ML estimates (not first-principles results).

We ran ML-r2SCAN shifted to the HSE06 gap on RbDy(CO3)2 (C2/c) and found that its refractive index at long wavelengths is 1.63.

When ordered Ga0.75Al0.25P (P-43m) is calculated with ML-r2SCAN shifted to the HSE06 gap, the refractive index at long wavelengths is 2.91.

We ran ML-r2SCAN shifted to the HSE06 gap on Rb4CdO3 (Cc) and found that its refractive index at long wavelengths is 1.79.

We ran ML-r2SCAN+rVV10 shifted to the HSE06 gap on AuInTe2 (Ibam) and found that its refractive index at long wavelengths is 3.10.

We ran ML-r2SCAN shifted to the HSE06 gap on Sb2(SO4)(TeO3)2 (C2/c) and found that its refractive index at long wavelengths is 1.98.

When BaYFeO4 (I4mm) is calculated with ML-r2SCAN+U shifted to the HSE06 gap, the refractive index at long wavelengths is 2.09.

When C18Li14O4 (P-1) is calculated with ML-r2SCAN+rVV10 shifted to the HSE06 gap, the refractive index at long wavelengths is 2.11.

We ran ML-r2SCAN shifted to the HSE06 gap on Fr2Al2O(BO3)2 (P-31c) and found that its refractive index at long wavelengths is 1.588.

We ran ML-r2SCAN shifted to the HSE06 gap + spin-orbit coupling on ZrRuOsSi (P4/nmm) and found that its refractive index at long wavelengths is 4.77.

We ran ML-r2SCAN+rVV10 shifted to the HSE06 gap on RbBeZn12AuSe3S11 (P-1) and found that its refractive index at long wavelengths is 2.36.

When Na4H2S (I41/amd) is calculated with ML-r2SCAN+rVV10 shifted to the HSE06 gap, the refractive index at long wavelengths is 1.76.

When Cs3LaF6 (P21/c) is calculated with ML-r2SCAN shifted to the HSE06 gap, the refractive index at long wavelengths is 1.471.

When ZrCrO4 (P-3m1) is calculated with ML-r2SCAN+U shifted to the HSE06 gap, the refractive index at long wavelengths is 2.28.

We ran ML-r2SCAN shifted to the HSE06 gap on ordered Sr0.5Ca0.5Ge2P2 (P-3m1) and found that its refractive index at long wavelengths is 3.39.

When Sr3Ga2H12 (Pbcm) is calculated with ML-r2SCAN shifted to the HSE06 gap, the refractive index at long wavelengths is 1.90.

We ran ML-r2SCAN+rVV10 shifted to the HSE06 gap on Ag5GaBr8 (I-4m2) and found that its refractive index at long wavelengths is 1.97.

When FrVI3 (P63/mmc) is calculated with ML-r2SCAN+U+rVV10 shifted to the HSE06 gap, the refractive index at long wavelengths is 1.98.

We ran ML-r2SCAN+rVV10 shifted to the HSE06 gap on C3H9B9O2 (P21) and found that its refractive index at long wavelengths is 1.78.

We ran ML-r2SCAN+U shifted to the HSE06 gap on Zn2Mn3O8 (C2/m) and found that its refractive index at long wavelengths is 2.35.

We ran ML-r2SCAN shifted to the HSE06 gap on Na2W4O13 (P-1) and found that its refractive index at long wavelengths is 2.09.

We ran ML-r2SCAN shifted to the HSE06 gap on KCa2GaO4 (I-42m) and found that its refractive index at long wavelengths is 1.72.

We ran ML-r2SCAN+rVV10 shifted to the HSE06 gap on KTlI4 (I4mm) and found that its refractive index at long wavelengths is 2.22.

When Cs2TlYF6 (Fm-3m) is calculated with ML-r2SCAN shifted to the HSE06 gap, the refractive index at long wavelengths is 1.569.

We ran ML-r2SCAN+rVV10 shifted to the HSE06 gap on Si15H11SeO2 (P21) and found that its refractive index at long wavelengths is 2.37.